ML estimates for possibly hypothetical materials (not simulated directly)

| Crystal | Space group | Case | Functional | Remark | Result |
|---|---|---|---|---|---|
| indium arsenide/In0.25Al0.75As0.75Sb0.25 heterojunction on InP(001) | - | - | ML-HSE06 + SOC | this method failed a lab check | Ec(In0.25Al0.75As0.75Sb0.25) - Ec(InAs) 1.09 eV |
| orthorhombic K4Cu12Se7S | Pnna | - | ML-r2SCAN+rVV10 | - | modulus of rigidity 16.2 GPa |
| orthorhombic Dy3CS2 (001) surface | Immm | - | ML-DFT-r2SCAN | - | work function 2.35 eV |
| Cd in hcp Co at 700 K | - | - | ML-DFT-r2SCAN | - | Gibbs free energy of grain boundary segregation -0.58 eV |
| crystalline palladium/hafnium silicate interface, with 4.5 interfacial O atoms per nm² | - | - | ML-DFT-r2SCAN | a learned potential made the glass; this method failed a lab check | effective gate work function φm,eff 6.24 eV |
| CoIn2LaO6 | C2/c | - | ML-r2SCAN+U | - | modulus of rigidity 41.0 GPa |
| Li4Mn3Sn(PO4)4 | Pm | - | ML-DFT-HSE06 | - | predicted VBM–CBM gap 3.54 eV |
| rhombohedral CaZnTeS | R3m | - | ML-DFT-r2SCAN | - | Tr(κL)/3 of the isotopically pure material at 300 K (BTE, r2SCAN functional) 3.7 W/m-K |
| monoclinic AgZnGaTe3 | Cm | point defect Fe_Ga, in the growth environment that most promotes this defect | ML-r2SCAN+rVV10 with HSE06 band edges | further charges may be stable | formation energy with the Fermi level at midgap 0.20 eV |
| tetragonal Y8Hf8Nb5Pd5 | P4/mmm | - | ML-DFT-r2SCAN | - | Drude plasma frequency 2.84 eV |
| glassy zirconium-gold-palladium-boron (40 at.% Zr, 29 at.% Au, 9 at.% Pd and 22 at.% B) | - | - | ML-DFT-r2SCAN | a learned potential made the glass | formation energy per atom -0.48 eV/atom |
| hexagonal Hf3Zr3NiSb2 | P-62m | - | ML-DFT-r2SCAN | - | predicted VBM–CBM gap 0.00 eV |
| triclinic Na2C3F8 | P-1 | - | ML-r2SCAN+U | - | formation energy -1.89 eV/atom |
| clathrate-I Na4Si23 | - | - | ML-r2SCAN, quasi-harmonic to first order | - | mean linear thermal expansion coefficient at 300 K from r2SCAN 8.9 ppm/K |
| orthorhombic ScPtTc (011) surface | Cmcm | - | ML-r2SCAN+rVV10 | - | surface formation energy 2.31 J m⁻² |
| hexagonal GaAs | P63mc | point defect La_Ga | ML-r2SCAN with HSE06 band edges | further charges may be stable | E(0/1+) - E_VBM 0.01 eV |
| SrMg3Ni4P8Rh4 | P-3m1 | (0001) surface | ML-DFT-r2SCAN | - | work function 2.59 eV |
| tetragonal ScTi2Ni9 | P4/mmm | - | ML-DFT-HSE06 | - | predicted VBM–CBM gap 0.00 eV |
| wolframite-type ZnWO4 | - | point defect Sm_Zn | ML-r2SCAN with HSE06 band edges | further charges may be stable; 4f levels left out | E(0/1+) - E_VBM 4.02 eV |
| orthorhombic CrAl2TeO8 | Cmmm | - | ML-r2SCAN+U and HSE06 | - | ε_inf 4.55 |
| B | Im-3m | dilute Ag solute | ML-DFT-r2SCAN | - | ΔH_sol (elemental solute reference) 3.68 eV |
| CoPS4 | I-4 | - | ML-DFT-r2SCAN | - | electronic contribution to the dielectric constant from r2SCAN 7.98 |
| triclinic BiTeSe2 | P1 | - | ML-r2SCAN and r2SCAN+rVV10 | - | static dielectric constant ε0 41.6 |
| amorphous SiO2–HfO2 dielectric stack incorporating a layer of Sm–Dy–O with cation fractions of 75% Sm and 25% Dy | - | - | ML-DFT-r2SCAN | a learned potential made the glass; this method failed a lab check; the HfO2 is largely crystalline | ΔVT -0.474 V |